Estimates, from a fitted model

# ML-estimated relative permittivity; ML-estimated bulk modulus [GPa]; ML-estimated band gap energy [electron-volts]
Y3O4Cl | 11 110 5.81
Na0.8K0.2F | 5.3 43 10.67
Ba2CuGe2Se7 | 11 35 1.80
Ba2Sr3Nb4O15 | 56 110 3.81
Na1.04Ag0.96MoO4 | 8 58 3.36
Ba5Ta2As2Se15 | 18 30 1.37
Ba2HoNb0.75Ta0.25Ce0.018O6.036 | 38 150 3.81
LaSr4B3O10 | 11 90 5.86
CoAl2S4 | 11 67 1.95
As2SrO6 [P2_1/c, monoclinic] | 9 110 4.97
Sb10H8 | 19 17 1.10
H2Si6O13 | 4.8 52 8.17
Zr3SnO8 | 22 190 5.00
PZn2BiO6 | 16 90 3.31
CaGeCl6O24 | 5.7 21 6.97
InAgMoWO8 | 16 100 2.85
Sr3NiOsO6 | 13 130 0.61
LuZrNbO6 | 24 160 4.12
Ba2NdNbS6 | 37 64 1.53
BO3Pr | 14 120 5.76
MgNiO2 | 10 170 4.09
Ag5(AsO4)Te | 13 54 1.54
Rb2Ni2S3Br18 | 6.1 12 1.93
LaFe2MnB2F17 | 6.1 38 3.30